Machine-learning estimates for materials that may not exist

ML-HSE06 on a learned potential's paths run on Li2CdSnS4 (C2/m), Li migration by the interstitial mechanism, charge: 1, path: the easiest finished: migration energy = 0.37 eV
ML-r2SCAN on a learned potential's paths run on FeInZnO4 (R3m), vacancy-mediated O self-diffusion, ion charge: -2, path: the easiest finished: migration energy = 1.14 eV
ML-r2SCAN+U on a learned potential's paths run on Al2VO5 (Cmcm), O migration by the interstitial mechanism, charge: -2, path: the easiest finished: migration energy = 0.58 eV
ML-r2SCAN on a learned potential's paths run on La2O3 (P-42_1c), vacancy-mediated O self-diffusion, ion charge: -2, path: the easiest finished: migration energy = 0.47 eV
ML-r2SCAN on a learned potential's paths run on La2SrO4 (Pnma), vacancy-mediated O self-diffusion, ion charge: -2, path: the easiest finished: migration energy = 0.39 eV
ML-r2SCAN on a learned potential's paths run on Au2Nb3 (I4/mmm), interstitial Nb diffusion, path: the easiest finished: migration energy = 0.22 eV
ML-r2SCAN on a learned potential's paths run on AlSr8 (I4/mmm), vacancy-mediated Sr self-diffusion, path: the easiest finished: migration energy = 0.29 eV
ML-HSE06 on a learned potential's paths run on BaSnO3 (P212121), Ba migration by the vacancy mechanism, charge: 2, path: the easiest finished: migration energy = 1.30 eV